crystal	symmetry	case	theory	remark	result
In7Mn9Cl28	Pm, #6	-	ML-r2SCAN+U	-	formation energy -1.40 eV/atom
AlGaN2(010) [Pmc21] [wurtzite (10-10)] covered by YB6(111) [Pm-3m], fit 4	-	-	ML-r2SCAN+rVV10 with HSE06 band edges	this method failed a lab check	ΦBn 1.72 eV
YMgGa2Nb2	Imm2, #44	-	ML-DFT-r2SCAN	-	ħω_p 3.13 eV
Rb2UMnF10	C2/c, #15	-	ML-r2SCAN+U	-	hole mass 14.7 mₑ
(10-11) CaIn3 surface	R-3m, #166	-	ML-DFT-r2SCAN	-	E_vac − EF 3.61 eV
KPdF4	C2/m	-	ML-r2SCAN and HSE06	-	low-frequency dielectric constant 5.39
Sb	R-3m	dilute Sn solute	ML-r2SCAN+rVV10	-	enthalpy of solution from the pure element 0.05 eV
junction between Al0.125Ga0.875As0.4375Sb0.5625 and In0.875Al0.125P (substrate: In0.375Ga0.625As(001))	-	-	ML-HSE06+SOC	this method failed a lab check	conduction band lineup (In0.875Al0.125P measured from Al0.125Ga0.875As0.4375Sb0.5625) -0.19 eV
amorphous Al46Y28Ba26 oxide	-	-	ML-r2SCAN+rVV10	a learned potential made the glass	ΔE_form -3.41 eV/atom
La2CuAg	Pmc21, #26	-	ML-DFT-r2SCAN	-	shear modulus G 13.3 GPa
amorphous Al2O3 with a largely disordered PbSb metal gate	-	-	ML-DFT-r2SCAN	a learned potential made the glass	unrelaxed interfacial separation energy per unit area 0.38 J m-2
F in an hcp Co matrix (T = 450 K)	-	-	ML-DFT-r2SCAN	-	GB segregation free energy -1.16 eV
RaAgF4	Cmc21, #36	-	ML-DFT-HSE06	-	estimated bandgap 2.28 eV
LuPO4(100) [I41/amd] deposited on AlP(110) [F-43m]	-	-	ML-r2SCAN+rVV10 with HSE06 band edges	-	valence band lineup (LuPO4 measured from AlP) -3.58 eV
(010) Ba2Pd3 surface	Cmcm, #63	-	ML-DFT-r2SCAN	-	E_vac − EF 2.02 eV
Cd2Si3Se8	P-4	-	ML-DFT-r2SCAN	-	electron effective mass 0.30 mₑ
SrAlSbS4	I41/acd, #142	-	ML-r2SCAN+rVV10	-	electron effective mass 0.81 mₑ
SrMgHf2O6	P-1, #2	-	ML-DFT-HSE06	-	estimated bandgap 6.08 eV
In0.1875Ga0.8125As0.125Sb0.875/In0.5Al0.125Ga0.375Sb on InP(110)	-	-	ML-HSE06+SOC	this method failed a lab check	conduction band lineup (In0.5Al0.125Ga0.375Sb measured from In0.1875Ga0.8125As0.125Sb0.875) -0.09 eV
glassy P0.48Al0.38Mg0.14O1.91	-	-	ML-DFT-r2SCAN	a learned potential made the glass	static dielectric constant ε0 5.44
TiSb contact on Si(110)	-	-	ML-DFT-r2SCAN	-	γ_int 0.70 J m-2
Mo	Im-3m	dilute Ga solute	ML-DFT-r2SCAN	-	enthalpy of solution from the pure element -0.22 eV
RhPdAuSn	F-43m, #216	-	ML-DFT-HSE06	-	estimated bandgap 0.00 eV
MgSiO3	Pbca	-	ML-DFT-r2SCAN	-	low-frequency dielectric constant 6.8
EuCl2·2H2O	C2/c, #15	-	ML-r2SCAN+rVV10	-	electron effective mass 0.43 mₑ
glassy Al0.73Si0.21La0.06O1.605	-	-	ML-DFT-HSE06	a learned potential made the glass	estimated band gap including tail states 5.45 eV
Mn4Ni2Ga3	C2/m	-	ML-DFT-r2SCAN	-	shear modulus G 53 GPa
amorphous Hf73Si15Sr12 oxide	-	-	ML-r2SCAN+rVV10	a learned potential made the glass	elastic modulus (E) 118 GPa
junction between Zn0.3125Cd0.6875S0.6875Te0.3125 and In0.6875Al0.3125P (substrate: InP(001))	-	-	ML-HSE06+SOC	this method failed a lab check	conduction band lineup (In0.6875Al0.3125P measured from Zn0.3125Cd0.6875S0.6875Te0.3125) 0.48 eV
Cr	Im-3m	dilute Mn solute	ML-DFT-r2SCAN	-	enthalpy of solution from the pure element 0.26 eV
(0001) PtOs3Ga2 surface	R-3, #148	-	an ML model of the study of adsorption in HSE06 (starting from r2SCAN+rVV10's structures)	-	E_ads(H) from HSE06 -0.50 eV
La2NiAuZn	Ama2	(110) surface	an ML model of the study of adsorption in HSE06+D4 (starting from r2SCAN's structures)	-	O adsorption energy (HSE06+D4) -2.34 eV